These calculated values have been blurred a little, so none is exact.

In the approximate HSE06 description of a B-on-N antisite defect neighboring a N monovacancy in hexagonal BN, the complex binding energy (neutral defects, positive = bound) is about 2.01 eV.
In approximate r²SCAN, the migration barrier in all three dimensions associated with the W–vacancy pair moving on the Ta sublattice in rock-salt TaC (Fm-3m) is about 5.03 eV.
At the approximate HSE06 level, the transition level ε(+/0) measured from the VBM for F on O's site next to Si on Hf's site in HfSiO4 (I41/amd) is 4.82 eV.
The approximate r2SCAN+rVV10 with HSE06 band edges functional places the valence band offset E_v(LaOCl) − E_v(LaOBr) for LaOBr on LaOCl (remark: this method failed a lab check: barrier for holes) at -0.21 eV.
Note on substitutional Au neighboring substitutional B in diamond cubic Si (Fd-3m): complex binding energy (Fermi energy at mid-gap, positive = bound) with approximate HSE06 is 0.1 eV.
